Surrogate-model predictions

| Compound | Case | Theory | Result |
|---|---|---|---|
| hexagonal GaN | Ta on Ga's site next to Ti on Ga's site | ML-estimated HSE06 | complex binding energy, Ta_Ga(0) + Ti_Ga(0) → Ta_Ga–Ti_Ga(0) 0.46 eV |
| 4H-SiC | selenium atom occupying a silicon site paired with a sodium atom at an interstitial site | ML-HSE06 | binding energy when E_F lies at mid-gap -0.45 eV |